These calculated values have been blurred a little, so none is exact

h-BN in P63/mmc, B on N's site next to O on N's site by approximate HSE06 -> 0/-1 level below the conduction band minimum 2.27 eV